Output of a DFT surrogate for materials that may not exist (not first-principles results)

Crystal, Symmetry, Method, Result
RuB₂/AlGaN₂(101̄0) Schottky junction, -, ML-r2SCAN, interfacial energy σ 1.9 J m⁻²
Ba₃Mn₃Ag₄, "Amm2, orthorhombic", ML-r2SCAN, shear elastic modulus 15 GPa